Estimated by a model fitted to DFT

At the estimated r2SCAN+rVV10 level, Pa-3 CoS2(100) on I4/mmm Pt2Si(112) shows an ideal work of separation (W_sep) of 1.4 J/m².

At the estimated r2SCAN+rVV10 level, Ce(111) on RuB2(110) (ruthenium diboride structure) (remark: this method has passed no lab check, and failed one on pairs that react) shows a separation work of 3.8 J/m².

At the estimated r2SCAN+rVV10 level, Pm-3m SrTl(100) on Fd-3m Si(111) (remark: this method failed a lab check: work of separation) shows an ideal work of separation (W_sep) of 2.4 J/m².

At the estimated r2SCAN+rVV10 level, Y (0001) on a Ta-terminated ε-Fe2N-structured Ta2N (0001) substrate (remark: this method has passed no lab check, and failed one on pairs that react) shows a separation work of 3.6 J/m².

According to estimated r2SCAN+rVV10, Fm-3m NaH(100) on Pm-3m PbTiO3(110) has an ideal work of separation (W_sep) of 0.8 J/m².

At the estimated r2SCAN+rVV10 level, L12 TmIn3 (111) on orthorhombic Cu2SnTe3 (101) shows an ideal work of separation (W_sep) of 1 J/m².

At the estimated r2SCAN+rVV10 level, K(110) on YAlO3(001) (orthorhombic perovskite structure) (remark: this method failed a lab check: a work of adhesion's change between two substrates) shows a separation work of 0.6 J/m².

According to estimated r2SCAN+rVV10, hexagonal Pt2Si3 (10-10) on orthorhombic Bi2O2S (110) (remark: this method failed a lab check: work of separation) has an ideal work of separation (W_sep) of 1.3 J/m².